At the ML model of a learned potential level, amorphous Sr52Se40Mg8 oxide shows a density of 4.12 g/cc.
According to an ML model of a learned potential, a-Sc0.48Si0.45Ca0.07Ox has a density of 3.07 g/cc.
At the ML model of a learned potential level, a-Ga–Si–Sb–Se (4 at.% Ga, 3 at.% Si, 26 at.% Sb and 67 at.% Se) shows a density of 4.91 g/cc.
According to an ML model of a learned potential, amorphous Y46Si32Ta22 oxide has a density of 5.04 g/cc.
According to an ML model of a learned potential, a-Sb–Te (47 at.% Sb and 53 at.% Te) has a density of 6.05 g/cc.
At the ML model of a learned potential level, a-Ge–Si–Te–Se (15 at.% Ge, 25 at.% Si, 52 at.% Te and 8 at.% Se) shows a density of 4.37 g/cc.
According to an ML model of a learned potential, a-Ge–Si–As–Te–S (12 at.% Ge, 6 at.% Si, 20 at.% As, 15 at.% Te and 47 at.% S) has a density of 3.27 g/cc.
According to an ML model of a learned potential, amorphous As46Zr11S43 has a density of 3.61 g/cc.
According to an ML model of a learned potential, a-SiAlLaOx (Si:Al:La = 86:10:4) has a density of 2.38 g/cc.
At the ML model of a learned potential level, amorphous Si55Al45 oxynitride with 39% N shows a density of 2.80 g/cc.
According to an ML model of a learned potential, a-Sc0.55Sr0.31Si0.14Ox has a density of 3.87 g/cc.
At the ML model of a learned potential level, a-Si0.34Y0.31Ti0.19Al0.16Ox shows a density of 3.67 g/cc.
According to an ML model of a learned potential, amorphous La60Si24Sr16 oxide has a density of 5.21 g/cc.
At the ML model of a learned potential level, a-As–Te–S (23 at.% As, 36 at.% Te and 41 at.% S) shows a density of 4.22 g/cc.
According to an ML model of a learned potential, amorphous Si42La43Co15 oxynitride with 36% N has a density of 4.82 g/cc.
According to an ML model of a learned potential, a-Si-Ta-Y-O-N (cation ratio Si:Ta:Y = 74:16:10, N/(N+O) = 0.3) has a density of 3.78 g/cc.